Estimated by a model fitted to DFT

At the ML-HSE06 level, a complex of a vacant Si site and Se substituting for O in alpha-quartz silica shows an association energy (positive if bound) for Se_O⁰ + Vac_Si⁰ → (Se_O-Vac_Si)⁰ of 6.75 eV.

At the ML-estimated HSE06 level, a complex of I substituting for O and Ge substituting for Zr in m-zirconium dioxide shows an association energy (positive if bound) for Ge_Zr²⁻ + I_O⁺ → (Ge_Zr-I_O)⁻ of 1.3 eV.

According to ML-estimated HSE06, a complex of Cu at an interstitial site and a vacant Hf site in monoclinic hafnia (No. 14) has an association energy (positive if bound) for Fermi level at the host's own trapped hole's level of 0.73 eV.

At the estimated HSE06 level, C on Y's site next to Ca on Y's site in cubic Y2O3 (Ia-3) shows an association energy (positive if bound) for C_Y⁻ + Ca_Y⁻ → (C_Y-Ca_Y)²⁻ of 0.13 eV.

According to surrogate HSE06, a vacancy of B next to interstitial N in BN (F-43m) has an association energy (positive if bound) for E_F at the VBM of 5.8 eV.

According to surrogate HSE06, Na on Ga's site next to a vacancy of O in β-Ga2O3 (C2/m) has an association energy (positive if bound) for neutral pair from neutral constituents of 5.47 eV.

According to surrogate HSE06, a complex of Cr at an interstitial site and a vacant Si site in 4H-silicon carbide has an association energy (positive if bound) for E_F at the VBM of 2.81 eV.

At the ML-HSE06 level, a complex of Sn substituting for Ga and P substituting for N in wurtzite gallium nitride shows an association energy (positive if bound) for P_N⁰ + Sn_Ga⁺ → (P_N-Sn_Ga)⁺ of -0.06 eV.

According to ML-predicted HSE06, Zn on Al's site next to Zn on Al's site in wurtzite AlN (P63mc) has an association energy (positive if bound) for Zn_Al⁰ + Zn_Al⁺ → (Zn_Al-Zn_Al)⁺ of 0.19 eV.

At the surrogate HSE06 level, O on S's site next to interstitial Cr in zinc-blende ZnS (F-43m) shows an association energy (positive if bound) for E_F at the CBM of 0.49 eV.

According to ML-estimated HSE06, a complex of H at an interstitial site and S substituting for O in IGZO (No. 10) (ordered arrangement of the alloy atoms) has an association energy (positive if bound) for neutral pair from neutral constituents of 0.15 eV.

At the ML-estimated HSE06 level, Zr on Al's site next to interstitial Cu in α-Al2O3 (R-3c) shows an association energy (positive if bound) for neutral pair from neutral constituents of 2.14 eV.